Machine-learning estimates, not calculations

* ScTaO4 (010) (P2/c) on top of SiO2 (001) (P41212): ML-r²SCAN+rVV10 interface separation energy 2.85 J/m^2
* ZrB2 (10-11) (P6/mmm) on top of YMg (110) (Pm-3m): ML-r²SCAN+rVV10 interface separation energy 2.6 J/m^2
* Pm-3m TbMg(111) on Fm-3m ZrB12(111): ML-r²SCAN+rVV10 interface separation energy 4.19 J/m^2
* Cu(001) on Ti2N(111) (anti-rutile structure): ML-r²SCAN+rVV10 (remark: this method has passed no lab check, and failed one on pairs that react) work of interfacial separation per unit area 2.85 J/m^2
* Ta (100) (Im-3m) on top of In2Ge2O7 (010) (C2/m): ML-r²SCAN+rVV10 (remark: this method failed a lab check: work of separation) interface separation energy 3.11 J/m^2
* MgAg (110) (Pm-3m) on top of SrHg (110) (Pm-3m): ML-r²SCAN+rVV10 interface separation energy 1.48 J/m^2
* Ti2GaC (0001) (P63/mmc) on top of LaMg (110) (Pm-3m): ML-r²SCAN+rVV10 interface separation energy 2.66 J/m^2
* Ho (10-10) (P63/mmc) on top of SrMg (100) (Pm-3m): ML-r²SCAN+rVV10 interface separation energy 1.72 J/m^2